* (0 1 0) Ga₂Zn₅ surface (Ibam): ML-RPBE RPBE Ead(CO) 0.0 eV
* LaIn (Fm-3m), (100) surface: ML-r²SCAN r²SCAN ΔE_ads(H) -0.5 eV
* Ga8SbAs7 (F-43m), (110) surface: ML-RPBE E_ads(H) from RPBE 0.7 eV
* (0 0 1) FeMn₂O₄ surface (Imma): an ML model of the study of adsorption in HSE06 (starting from r²SCAN's structures) H adsorption energy (HSE06) -0.9 eV